Estimated by a model fitted to DFT

| crystal | theory | remark | work of separation [J/m^2] |
|---|---|---|---|
| Cmcm ZrSi2(001) on Im-3m Na(100) | ML-r²SCAN+rVV10 | - | 0.99 |
| R-3c TeO3(11-20) on I4/mcm SrS2(112) | ML-r²SCAN+rVV10 | - | 1.96 |
| cubic Al(111) on top of hexagonal MoN(10-10) | ML-r²SCAN+rVV10 | - | 2.55 |
| monoclinic HfS₃(001) on top of rhombohedral MgTiO₃(01-12) | ML-r²SCAN+rVV10 | - | 0.39 |
| tetragonal TiGa₃(112) on top of cubic Pb(100) | ML-r²SCAN+rVV10 | - | 1.26 |
| cubic ThGe(100) on top of tetragonal InGaAs₂(100) [zincblende (110)] | ML-r²SCAN+rVV10 | this method failed a lab check: work of separation | 1.13 |
| cubic FeCo(110) on top of cubic RhSi(110) | ML-r²SCAN+rVV10 | - | 3.76 |
| cubic MgO(100) on top of cubic Li₂Te(110) | ML-r²SCAN+rVV10 | - | 0.33 |
| 4H SiC(11-20) on Fm-3m BaSe(100) | ML-r²SCAN+rVV10 | - | 0.77 |
| cubic PbSe(110) on top of cubic BeS(110) | ML-r²SCAN+rVV10 | - | 0.35 |
| monoclinic Ta₂Te₃(20-1) on top of rhombohedral Bi₂Se₃(0001) | ML-r²SCAN+rVV10 | this method failed a lab check: work of separation | 0.23 |
| hexagonal YSi₂(10-11) on top of cubic Au(111) | ML-r²SCAN+rVV10 | - | 2.11 |